Machine-learning estimates, not calculations

Within ML-estimated HSE06, the (Ga_{O} + Zn_{Hf}) complex in ordered Hf0.5Zr0.5O2 (No. 7) (atomically ordered alloy) (remark: shallow levels aren't counted) is found to have a transition level ε(+/-) measured from the VBM of 3.38 eV.
Within ML-HSE06, the (As_{Si} + Pd_{Si}) complex in diamond cubic Si (remark: shallow levels aren't counted) is found to have a transition level ε(+/0) measured from the VBM of 0.55 eV.
Within estimated HSE06, the (Fe_{Al} + Ta_{Al}) complex in wurtzite AlN (remark: shallow levels aren't counted) is found to have a transition level ε(2+/+) measured from the VBM of 2 eV.
The (Fe_{Al} + Ti_{Al}) complex in corundum (Al2O3) was studied in estimated HSE06 (remark: shallow levels aren't counted), where its transition level ε(2-/3-) measured from the VBM equals 7.8 eV.
Within surrogate HSE06, the (Fe_{Hf} + Ta_{Hf}) complex in baddeleyite-type HfO2 (remark: shallow levels aren't counted) is found to have a transition level ε(+/0) measured from the VBM of 0.9 eV.
Within surrogate HSE06, the (Cd_{In} + Se_{O}) complex in bixbyite In2O3 (No. 206) (remark: shallow levels aren't counted) is found to have a transition level ε(5+/3+) measured from the VBM of 1.03 eV.
Within ML-predicted HSE06, the (Sr_{Ga} + Ti_{Ga}) complex in beta-Ga2O3 (No. 12) (remark: shallow levels aren't counted) is found to have an acceptor ionization energy (0/-) of 4.17 eV.
Within estimated HSE06, the (P_{Si} + Zn_{Si}) complex in low quartz (SiO2) (remark: shallow levels aren't counted) is found to have a transition level ε(+/0) measured from the VBM of 0.86 eV.
The (Li_{Ga} + Y_{Ga}) complex in wurtzite GaN (No. 186) was studied in ML-HSE06 (remark: shallow levels aren't counted), where its acceptor ionization energy (0/-) equals 0.7 eV.
The (Al_{Si} + Ta_{Si}) complex in beta-Si3N4 was studied in ML-estimated HSE06 (remark: shallow levels aren't counted), where its transition level ε(-/2-) measured from the VBM equals 5.08 eV.
Within surrogate HSE06, the (O_{S} + Ni_{i}) complex in 2H-MoS2 (No. 194) (remark: shallow levels aren't counted) is found to have a transition level ε(+/0) measured from the VBM of 0.71 eV.
The (Be_{Si} + Ni_{i}) complex in 4H-SiC was studied in surrogate HSE06 (remark: shallow levels aren't counted), where its transition level ε(-/2-) measured from the VBM equals 2.23 eV.
Within ML-predicted HSE06, the (F_{C} + C_{i}) complex in C (No. 227) (remark: shallow levels aren't counted) is found to have an acceptor ionization energy (0/-) of 3.57 eV.
The (Sb_{Ga} + Zr_{Ga}) complex in zinc-blende GaAs (No. 216) was studied in ML-estimated HSE06 (remark: shallow levels aren't counted), where its transition level ε(3+/2+) measured from the VBM equals 1.1 eV.
The (Ta_{B} + O_{i}) complex in zinc-blende BN was studied in ML-HSE06 (remark: shallow levels aren't counted), where its transition level ε(2+/0) measured from the VBM equals 2.51 eV.
Within ML-HSE06, the (Ge_{Cd} + In_{Cd}) complex in zinc-blende CdTe (No. 216) (remark: shallow levels aren't counted) is found to have a transition level ε(3+/+) measured from the VBM of 0.56 eV.
The (Ge_{Si} + V_{Hf}) complex in hafnon (HfSiO4) was studied in ML-HSE06 (remark: shallow levels aren't counted), where its transition level ε(+/0) measured from the VBM equals 1.09 eV.
Ge on Zn's site next to interstitial C in wurtzite ZnO (P63mc) was studied in ML-estimated HSE06 (remark: shallow levels aren't counted), where its transition level ε(+/0) measured from the VBM equals 2.19 eV.
Within surrogate HSE06, the (Ni_{Ti} + Li_{i}) complex in rutile TiO2 (No. 136) (remark: shallow levels aren't counted) is found to have a transition level ε(+/-) measured from the VBM of 0.93 eV.